# Machine-learning estimates for materials that may not exist

amorphous silicon aluminum yttrium oxynitride (Si0.71Al0.23Y0.06O0.966N0.592) was studied in ML-DFT-HSE06 (remark: a learned potential made the glass), where its estimated gap with tail states equals 4.52 eV.
Within ML-DFT-r2SCAN, Pt9 Rh3 Y4 (#221) is found to have an energy of formation of -0.95 eV per atom.
Li_{Zn} in Sb2 Sn1 Zn1 (#122) was studied in ML-r²SCAN+rVV10 with HSE06 band edges (remark: further charges may be stable), where its transition level above valence band (0/-1) equals 0.02 eV.
C11 Sc12 (#164) was studied in ML-DFT-r2SCAN, where its shear modulus equals 76 GPa.